README: all listed values are machine-learned estimates of what the stated method would give and should not be cited as calculations or measurements. Some random noise has been added.

The ML-estimated HSE06 hybrid DFT value of the sequential binding energy (energy with which the preformed neutral cluster holds one further neutral interstitial) for α-germanium containing one Ru atom in an interstitial position attached to a cluster of three Se substituted next to a vacancy is 1.7 eV.
Evaluating the total association energy (energy released when the vacancy and all dopants come together, all species neutral) for a vacancy whose nearest neighbours include two Be and two Zn in Si with ML-estimated HSE06 hybrid DFT gives 6.36 eV.
The ML-estimated HSE06 hybrid DFT data give the full dissociation energy (cost of separating the cluster into a vacancy and individual dopants, all neutral) for a complex of one vacancy and one Be and one Ga on adjoining lattice sites in α-germanium as about 1.5 eV.
Next is a vanadium dopant on a silicon site next to the hafnium interstitial in zinc-blende Si0.5Ge0.5 (alloy with ordered site occupancy), where ML-estimated HSE06 hybrid DFT puts the binding energy of the complex (energy cost of separating the pair) for neutral defects at 1.4 eV.
Checked the ML-estimated HSE06 hybrid DFT total binding energy (fully separated minus clustered, neutral charge states throughout) for a vacant site bordered by one Ge and three Zn in substitutional positions in diamond cubic Si (Fd-3m) and got 5.8 eV.
What does ML-estimated HSE06 hybrid DFT give for the cumulative binding energy of a vacancy whose nearest neighbours include two Sb and one Al in Si (remark: all defects neutral)? 4.9 eV.
According to ML-estimated HSE06 hybrid DFT, the binding energy of the complex (neutral defects, > 0 is attractive) for a Ca<sub>Si</sub>-Bi<sub>Si</sub> pair in zinc-blende SiGe (chemically ordered alloy) equals 1.4 eV.
The table lists the ML-estimated HSE06 hybrid DFT binding energy (positive if they attract) (between neutral defects) for a complex of S incorporated on the Ge sublattice and F incorporated on the Ge sublattice in zinc-blende Si₀.₅Ge₀.₅ (F-43m, an ordered alloy) as about 1.7 eV.
